Machine-learning estimates for real and hypothetical materials (not first-principles results)

| compound | symmetry | case | theory | result |
|---|---|---|---|---|
| NiO5Ti2 | C2/c, No. 15 | - | ML-r2SCAN+U+rVV10 and HSE06 | high-frequency dielectric constant 5.41 |
| Al4CuPd3 | P4/mmm, No. 123 | (103)-oriented surface | ML-r2SCAN | work function Φ 4.65 eV |
| MgIn2Te4 | P-42m | (001) surface, from the bulk band edges | ML-HSE06 | IP 5.75 eV |
| CdCu2SSnTe3 | Cm, No. 8 | (010)-oriented surface | an ML model of the study of adsorption in HSE06 (starting from r2SCAN's structures) | O adsorption energy (HSE06) 1.76 eV |
| Sn8Fe2Ag | C2/m | - | ML-r2SCAN | Drude plasma frequency 3.21 eV |
| Zn2PN3(100) (Cmc21)/CdP2(100) (Pna21) | - | - | ML-r2SCAN+rVV10 with HSE06 band edges | hole barrier from Zn2PN3 into CdP2 -0.92 eV |
| As2Sn | Pbam, No. 55 | - | ML-r2SCAN and r2SCAN+rVV10 | high-frequency dielectric constant 13.0 |
| monolayer GaTe on HfN(100) | - | - | ML-r2SCAN+rVV10 | rigid work of separation 1.22 J/m^2 |